Rough figures, taken from calculations and perturbed at random.

If approximate hybrid DFT (HSE06) is used for the H_i-H_i associate in GaN, the resulting complex binding energy for (H_i-H_i)^{2+} formed from H_i^{+} + H_i^{+} (energy released on pairing) is -0.2 eV.
For a vacancy of Se next to a vacancy of Se in 2H-WSe2 (P63/mmc), we find the approximate hybrid DFT (HSE06) complex binding energy for n-type limit, E_F = E_c (energy released on pairing) to be about 0.7 eV.
For the Vac_Zr-F_O associate in monoclinic ZrO2 (P21/c, No. 14) (remark: F_O–v_Zr can rearrange into a lower defect; v_Zr can rearrange into a lower defect), the approximate hybrid DFT (HSE06) complex binding energy for (F_O-Vac_Zr)^{3-} formed from F_O^{+} + Vac_Zr^{4-} (energy released on pairing) is 1.52 eV.
The predicted complex binding energy for (N_S-N_S)^{2-} formed from N_S^{-} + N_S^{-} (energy released on pairing) for the N_S-N_S associate in 2H-WS2 (remark: N_S–N_S(-2) has its parts in two layers), using approximate DFT (r2SCAN), is about -0.05 eV.
